# Approximate values from a learned model for materials that may not exist

When PdSSe (space group Pca21) is calculated with ML-r²SCAN+rVV10, the bulk modulus K is 54 GPa.